Surrogate-model predictions

crystal, method, remark, work of separation [J/m²]
GaSb(100)/ZnTiO3(0001), ML-predicted r2SCAN+rVV10, -, 0.86
NiAl(110) deposited on RuB2(110), ML-predicted r2SCAN+rVV10, "this method has passed no lab check, and failed one on pairs that react", 3.49
MgWO4(010)/AlGaN2(010) [wurtzite (10-10)], ML-predicted r2SCAN+rVV10, -, 1.62
PtSi(011)/K2SO4(100), ML-predicted r2SCAN+rVV10, this method failed a lab check: work of separation, 0.61
Nb3Pt(111)/LaSeF(0001), ML-predicted r2SCAN+rVV10, this method failed a lab check: work of separation, 1.38
CoGa(110)/BaGeF6(01-12), ML-predicted r2SCAN+rVV10, this method failed a lab check: work of separation, 0.58
CoSn(0001)/ZrSiS(001), ML-predicted r2SCAN+rVV10, -, 1.41
Pd(111)/LaOS(110), ML-predicted r2SCAN+rVV10, this method failed a lab check: work of separation, 1.47
ZrB12(110)/ScPdSb(110), ML-predicted r2SCAN+rVV10, this method failed a lab check: work of separation, 2.72
Pm-3n W(111) on Pm-3m Sr3SnO(100), ML-predicted r2SCAN+rVV10, -, 2.52
Cu(111)/PbSe(100), ML-predicted r2SCAN+rVV10, this method failed a lab check: work of separation, 1.34
RuAl(110)/MgB2(0001), ML-predicted r2SCAN+rVV10, -, 5.11
YPt2(111)/PrCd(100), ML-predicted r2SCAN+rVV10, -, 3.23
AgMg(110) deposited on Ta2Si(101), ML-predicted r2SCAN+rVV10, "this method has passed no lab check, and failed one on pairs that react", 2.35
K(110) deposited on brookite-type TiO2(110), ML-predicted r2SCAN+rVV10, this method failed a lab check: a work of adhesion's change between two substrates, 1.26
Pb(001) on NbO(110) (niobium monoxide structure), ML-predicted r2SCAN+rVV10, "this method has passed no lab check, and failed one on pairs that react", 1.79